CrH2O4 has a room-temperature ML-estimated formation enthalpy of -1.47 eV/at..